Estimates for ideal, clean interfaces

{"compound": "SrGa4 (103) (I4/mmm)/BN (0001) (P63/mmc) interface", "method": "surrogate r²SCAN+rVV10", "remark": "this method failed a lab check: work of separation", "ideal work of separation [J/m²]": 0.27}
{"compound": "Nb2GaC (0001) (P63/mmc)/CdTe (111)A (F-43m) interface", "method": "surrogate r²SCAN+rVV10", "remark": "this method failed a lab check: work of separation", "ideal work of separation [J/m²]": 2.28}
{"compound": "Ir3Si (001) (I4/mcm)/HfO2 (100) (Pca21) interface", "method": "surrogate r²SCAN+rVV10", "remark": "this method failed a lab check: work of separation", "ideal work of separation [J/m²]": 1.91}
{"compound": "MoC (10-11) (P-6m2)/W (110) (Im-3m) interface", "method": "surrogate r²SCAN+rVV10", "ideal work of separation [J/m²]": 4.92}